# Neural-network predictions for possibly hypothetical materials

crystal  functional  remark  energy of formation ΔEf [eV per atom]
amorphous Ni55W26Ir7P12  ML-r2SCAN  a learned potential made the glass  0.0
amorphous Al66Hf18La13Nb3 oxide  ML-r2SCAN+rVV10  a learned potential made the glass  -3.4